Calculated results with some random noise added

formula	space group	system	theory	remark	transition level ε(2-/-) measured down from the CBM [eV]
alpha-quartz SiO2	P3221	Hf on Si's site next to a vacancy of O	approximate HSE06	at or just beyond a band edge in HSE06	-0.25